largely disordered Zn3Pt/alumina interface
functional: ML-DFT-r2SCAN
remark: a learned potential made the glass; this method failed a lab check
effective work function: 4.14 eV

rhombohedral calcium chloride iodide [R3m]
functional: ML-r2SCAN+rVV10
remark: without LO-TO splitting
highest optical phonon frequency at Γ: 243 cm⁻¹

HgMo4S8 [Cmc21]
functional: ML-DFT-r2SCAN
remark: without LO-TO splitting
highest optical phonon frequency at Γ: 458 cm⁻¹

orthorhombic Rb3In2Sb3 [Cmcm]
functional: ML-DFT-r2SCAN
heat of formation: -0.52 eV atom⁻¹

AlAsSb (43.75% Sb)/In0.75Ga0.25As0.8125P0.1875, (110) orientation, at the in-plane lattice constant of InAs0.3125P0.6875
functional: ML-HSE06+SOC
remark: this method failed a lab check
barrier height for electrons going from AlAs0.5625Sb0.4375 to In0.75Ga0.25As0.8125P0.1875: -0.99 eV

crystalline Tc3Ru on amorphous ZrO2
functional: ML-DFT-r2SCAN
remark: a learned potential made the glass; this method failed a lab check
effective work function: 4.31 eV

orthorhombic SrAgSbO4 [Imma]
functional: ML-DFT-r2SCAN
mh: 2.22 m_0

orthorhombic In3S4 [Pnnm]
functional: ML-DFT-r2SCAN
estimated energy band gap: 0.74 eV

cubic MgCuSbOSe2 [P213], point defect H_i, at the allowed chemical potentials that minimize its formation energy
functional: ML-r2SCAN with HSE06 band edges
remark: further charges may be stable
defect formation energy with EF halfway between the VBM and CBM: 1.40 eV

non-crystalline Te-As-Sb (29 at.% As and 18 at.% Sb, balance Te)
functional: ML-r2SCAN with HSE06's shift
remark: a learned potential made the glass; this method failed a lab check
estimated Tauc gap: 0.65 eV

monoclinic Rb4ThO4 [C2/m]
functional: ML-DFT-r2SCAN
me*: 0.56 m_0

tetragonal SrTiBi [I4/mmm]
functional: ML-r2SCAN+rVV10
modulus of rigidity: 29.2 GPa

film of AlGaO3 on 3C-SiC
functional: ML-r2SCAN with hybrid band edges
remark: a learned potential made the glass; this method failed a lab check
ΔEc (barrier for electrons): 0.90 eV

cubic CsK2P [Fm-3m]
functional: ML-DFT-r2SCAN
K0: 18.3 GPa

monoclinic Y4ZnSe2S [P2/m]
functional: ML-r2SCAN+D4
modulus of rigidity: 43.6 GPa

tungsten diselenide (0001)/germanium(111) heterointerface
functional: ML-r2SCAN+rVV10 with HSE06 band edges
barrier height for holes going from WSe2 to Ge: -0.60 eV